Q: What does ML-r2SCAN+rVV10 give for cubic Cs2GeCl6 [Fm-3m, #225] (for T = 300 K)?
A: The lattice contribution to the thermal conductivity is 0.9 W/m-K.